ML-HSE06 on a learned potential's paths predicts that Ag diffusing interstitially in Ag3 S6 Sc1 Y2 (C2/m, No. 12) (ion charge: 2, path: the easiest) has a migration barrier of 0.28 eV.

ML-r²SCAN predicts that amorphous Co78Y7W15 (remark: a learned potential made the glass; the modulus is about 15% above a fully relaxed glass's) has a Young's modulus of 146 GPa.

ML-r²SCAN predicts that Cu3 P2 (P4_2/nmc, No. 137) has a shear modulus of 35.5 GPa.

ML-r²SCAN predicts that the (211) surface of F6 Ir1 Li1 Rb2 (Fm-3m, No. 225) has a surface energy of 0.57 J/m2.

ML-r²SCAN gives amorphous SiO2/HfO2 with an oxide layer of 75% Gd and 25% Nb (remark: a learned potential made the glass; this method failed a lab check; the HfO2 is largely crystalline) a threshold shift of -0.305 V.

ML-r²SCAN predicts that H6 Na1 Rh1 Sr1 (F-43m, No. 216) has a mean electron mass of 0.60 m_e.

ML-r²SCAN predicts that the (010) surface of La2 O11 Th4 (Cm, No. 8) has an ionization energy of 4.99 eV.

an ML model of a dielectric-dependent hybrid + SOC gives the junction between LaGa0.75Sc0.25O3 and BiScO3 grown on PbSnO3(001) (remark: this method failed a lab check) an electron barrier from the first layer into the second of -1.88 eV.

ML-r²SCAN gives melt-quenched amorphous Si0.65Al0.2Mg0.15Ox (remark: a learned potential made the glass) a formation energy of -2.95 eV/atom.

ML-HSE06 + SOC gives the junction between In0.75Ga0.25As and MgSe0.3125Te0.6875 grown on GaSb(001) (remark: this method failed a lab check) a hole barrier from the first layer into the second of 0.86 eV.

ML-r2SCAN+rVV10 gives Se2 Sr1 Te1 (Pm, No. 6) a bulk modulus of 34.1 GPa.

ML-B3LYP predicts that Al3 B2 Li5 S10 (I-4, No. 82) has an electronic permittivity of 4.04.